orthorhombic InPtMg [Fddd, No. 70] | ML-r2SCAN | minimum unscreened plasma energy over polarizations: 3.98 eV
cubic ordered Ca₀.₂₅Ba₀.₇₅ [Pm3̄m, No. 221] | ML-r2SCAN | longitudinal elastic wave velocity (vl): 2.40 km/s
orthorhombic tin(II) selenide [P2₁2₁2₁, No. 19] | ML-r2SCAN | largest thin-film piezoelectric coefficient e31,f: 0.311 C m⁻²
BaSrAuMg3 [Fmmm] | ML-r2SCAN | mass density: 4.31 g/cc